Estimated by a model fitted to DFT

At the ML-estimated HSE06 level, the Pd_Si substitutional defect with interstitial F as its nearest neighbour in silicon (remark: shallow levels aren't counted) shows an energy of the 0/-1 transition above the valence band top of 0.87 eV.
At the ML-predicted DFT-HSE06 level, a vanadium interstitial defect adjacent to Al-site As in θ-Al₂O₃ (space group C2/m) shows a binding energy (positive if they attract) (between neutral defects) of 1.65 eV.
At the ML-HSE06 level, one N atom in place of a host O atom directly beside one B atom in place of a host Zr atom in monoclinic ZrO2 (remark: shallow levels aren't counted) shows a transition level above valence band (+3/+2) of 1.71 eV.
At the estimated HSE06 level, the In_C-V_Si pair in 3C-SiC (space group F-43m) shows an energy gain upon In_C(+1) + v_Si(0) → In_C–v_Si(+1) of 4.97 eV.
At the surrogate HSE06 level, a single F interstitial and Nb substituting for Hf side by side in monoclinic HfO2 shows a binding energy for Nb_Hf(-1) + F_i(-1) → Nb_Hf–F_i(-2) of -0.03 eV.
According to ML-HSE06, the Y_Ga-Cu_i pair in alpha-GaN has a reaction energy gain for Y_Ga(0) + Cu_i(+2) → Y_Ga–Cu_i(+2) of 0.23 eV.
According to ML-r2SCAN, migration of interstitial I in Ga2O3 (space group C2/m) (β-phase, charge -1) has a diffusion barrier of 0.79 eV.
According to surrogate r2SCAN, the +1 state of mobile interstitial Ga in SiO2 (α-quartz) has a kinetic barrier to long-range diffusion of 0.24 eV.